Note: every value here is a machine-learned estimate of the named method's result; none was calculated or measured. Some random noise has been added.

For an extra Ag atom between lattice sites paired with the Ru_Sn substitutional defect at nearest-neighbour distance in rutile SnO2 (remark: all defects neutral), surrogate HSE06 gives the binding energy as 2.0 eV.
With surrogate HSE06, the binding energy (neutral pair relative to its separate neutral parts, positive if bound) for La2O3 with an extra Ta atom between lattice sites sitting right next to Sb at a site normally held by O is 3.66 eV.
In the surrogate r2SCAN description of the HfMo2/Si(001) interface with Co at an interstitial site (remark: an idealized interface), the best-site segregation energy (interface minus semiconductor interior) is -2.1 eV.
This section concerns a complex of one La atom in place of a host Si atom and a substitutional Ca atom at nearest-neighbour separation in silicon, whose complex binding energy (sum of the two neutral formation energies minus that of the neutral pair) in surrogate HSE06 is 2.4 eV.
We report the surrogate HSE06 defect-defect binding energy for a pair of adjacent defects in zircon, ZrSiO4 comprising Mg on the Zr sublattice and a vacancy on the Si sublattice (remark: all defects neutral) as 2.99 eV.
[surrogate r2SCAN] The segregation energy for one Li atom in an interstitial position at the Si(001) face beneath a layer of NiGe (remark: an idealized interface) is about -0.52 eV.
The surrogate HSE06 value of the defect-defect binding energy for interstitial Ta directly beside S occupying one As site in zinc-blende AlAs (remark: all defects neutral) is 0.3 eV.
